Surrogate-model predictions

Bi(0001) coating on B-terminated aluminium diboride-structured VB2(0001) / ML-predicted r2SCAN+rVV10 (remark: this method has passed no lab check, and failed one on pairs that react) / W_sep 0.9 J/m²
Cmce P(010) covered by C2/m Nb2Se(100) / ML-predicted r2SCAN+rVV10 (remark: this method failed a lab check: work of separation) / W_sep 1.3 J/m²
P63/mmc Be(10-11) on P21/c NdPO4(010) / ML-predicted r2SCAN+rVV10 (remark: this method failed a lab check: work of separation) / W_sep 0.7 J/m²
P-3m1 BaMg2Bi2(10-11) covered by Pmn2_1 AgCu2PS4(010) / ML-predicted r2SCAN+rVV10 / W_sep 0.5 J/m²
P4/nmm Bi2OS2(001) covered by Fm-3m ScSb(100) / ML-predicted r2SCAN+rVV10 (remark: this method failed a lab check: work of separation) / W_sep 0.9 J/m²
P-3m1 PdTe2(0001) covered by P6_322 Ni3N(0001) / ML-predicted r2SCAN+rVV10 / W_sep 2.4 J/m²
Pnnm CuSe2(101) on R-3m LaCuO2(11-20) / ML-predicted r2SCAN+rVV10 (remark: this method failed a lab check: work of separation) / W_sep 0.6 J/m²
I4/mmm La2BiO2(101) covered by Fm-3m Rh2P(110) / ML-predicted r2SCAN+rVV10 / W_sep 1.8 J/m²
I4/mmm Bi2O2Se(103) covered by P4/nmm SnO(001) / ML-predicted r2SCAN+rVV10 / W_sep 0.4 J/m²
Pm-3m LaSn3(110) covered by Fm-3m LaMg3(100) / ML-predicted r2SCAN+rVV10 / W_sep 1.9 J/m²
Pm-3m LaZn(100) covered by Pnma TiSi(110) / ML-predicted r2SCAN+rVV10 / W_sep 2.5 J/m²
I4_122 CdAs2(100) covered by I4/mcm Zr2Ni(110) / ML-predicted r2SCAN+rVV10 (remark: this method failed a lab check: work of separation) / W_sep 3.4 J/m²
Fm-3m TiC(100) on Pnnm CaBr2(010) / ML-predicted r2SCAN+rVV10 (remark: this method failed a lab check: work of separation) / W_sep 0.3 J/m²
Fm-3m ScB12(111) covered by Fd-3m YPt2(111) / ML-predicted r2SCAN+rVV10 / W_sep 4.8 J/m²
Im-3m V(100) covered by Fm-3m Fe3Al(100) / ML-predicted r2SCAN+rVV10 / W_sep 6.1 J/m²
Pnma SrGd2O4(001) covered by P-62m Pd2Si(10-10) / ML-predicted r2SCAN+rVV10 (remark: this method failed a lab check: work of separation) / W_sep 1.5 J/m²
P4_2/n Hf3Ge(100) covered by I4/mmm Hf3Te2(001) / ML-predicted r2SCAN+rVV10 / W_sep 1.6 J/m²
Fd-3m MgAl2O4(110) on F-43m NbFeSb(110) / ML-predicted r2SCAN+rVV10 / W_sep 2 J/m²
P63/mmc Lu(10-10) on P-6m2 ZrTe(10-11) / ML-predicted r2SCAN+rVV10 / W_sep 2.5 J/m²
P-6m2 WN(10-12) covered by P4_12_12 Ti5Si4(100) / ML-predicted r2SCAN+rVV10 / W_sep 4.6 J/m²
P-3m1 Mg3Sb2(0001) covered by F-43m BeTe(111)B / ML-predicted r2SCAN+rVV10 / W_sep 0.9 J/m²
Fm-3m NbC(100) on Fm-3m MgO(100) / ML-predicted r2SCAN+rVV10 (remark: this method failed a lab check: work of separation) / W_sep 0.6 J/m²
I4/m Zr5Te4(110) covered by P2_1/m HfTe3(001) / ML-predicted r2SCAN+rVV10 / W_sep 0.8 J/m²
Pm-3m YPd3(110) covered by Pa-3 PdAs2(100) / ML-predicted r2SCAN+rVV10 / W_sep 2.6 J/m²